Learned estimates of DFT results for real and hypothetical materials (not first-principles results):

When C<sub>18</sub>H<sub>16</sub>N<sub>4</sub>Pt (space group C2/c) is calculated with ML-r²SCAN+rVV10 and r²SCAN, the mean longitudinal optical phonon energy is 37.0 meV.
When Na<sub>2</sub>Cu<sub>2</sub>Ge<sub>4</sub>O<sub>11</sub> (space group P-1) is calculated with ML-r²SCAN and HSE06, the optical reflectivity at photon energies below E<sub>g</sub> is 0.072.